Estimated by a model fitted to DFT

Pm-3m LaSn3(100) on P-43m Cu3TaS4(100) was studied in ML-estimated r²SCAN+rVV10 (remark: this method failed a lab check: work of separation), where its work of separation equals 1.23 J/m².

Within ML-estimated r²SCAN+rVV10, P63/mmc Zr2N2S(0001) on P-3m1 SnS2(0001) is found to have a work of separation of 0.7 J/m².

Within ML-estimated r²SCAN+rVV10, the HfB2(0001)/CuAlS2(101) interface (remark: this method failed a lab check: work of separation) is found to have a work of separation of 2.68 J/m².

Tl(0001) on top of Ta3N5(110) was studied in ML-estimated r²SCAN+rVV10 (remark: this method failed its lab check), where its work of separation equals 0.83 J/m².

Cmcm ZrSi2(010) on F-43m BN(111)A was studied in ML-estimated r²SCAN+rVV10 (remark: this method failed a lab check: work of separation), where its work of separation equals 3.35 J/m².

Within ML-estimated r²SCAN+rVV10, the WP2(010)/tetragonal YSi2(103) interface is found to have a work of separation of 1.52 J/m².

the FeRh(110)/VIr3(100) interface was studied in ML-estimated r²SCAN+rVV10, where its work of separation equals 5.26 J/m².

Within ML-estimated r²SCAN+rVV10, the bcc W(100)/Cu2HgGeS4(103) interface (remark: this method failed a lab check: work of separation) is found to have a work of separation of 3.16 J/m².

Be(0001) on top of B-terminated Mo2B(001) was studied in ML-estimated r²SCAN+rVV10 (remark: this method has passed no lab check, and failed one on pairs that react), where its work of separation equals 3.74 J/m².

Within ML-estimated r²SCAN+rVV10, I4/mcm Nb5Si3(101) on R-3c Ni3C(11-23) is found to have a work of separation of 4.3 J/m².

the HoRh(110)/AgSbF6(110) interface was studied in ML-estimated r²SCAN+rVV10 (remark: this method failed a lab check: work of separation), where its work of separation equals 3.77 J/m².

Within ML-estimated r²SCAN+rVV10, the PbSe(110)/MgF2(110) interface is found to have a work of separation of 0.32 J/m².

the WN(0001)/Bi2Ir2O7(100) interface was studied in ML-estimated r²SCAN+rVV10, where its work of separation equals 2.72 J/m².

Within ML-estimated r²SCAN+rVV10, the AlB2-type YSi2(11-20)/InSe(0001) (P63/mmc) interface (remark: this method failed a lab check: work of separation) is found to have a work of separation of 0.55 J/m².

Within ML-estimated r²SCAN+rVV10, the MgPd(110)/ZrCoBi(110) interface (remark: this method failed a lab check: work of separation) is found to have a work of separation of 2.5 J/m².

the Co2AlSi2(0001)/YCuS2(001) interface was studied in ML-estimated r²SCAN+rVV10 (remark: this method failed a lab check: work of separation), where its work of separation equals 0.73 J/m².